the a-P0.8Tm0.2O1.5/GaN interface was studied in ML-r2SCAN with hybrid band edges (remark: a learned potential made the glass; this method failed a lab check; 4f levels left out), where its electron barrier equals 4.37 eV.

Within ML-r²SCAN, SrCaZrO4 in P21/c is found to have an estimated band gap of 4.20 eV.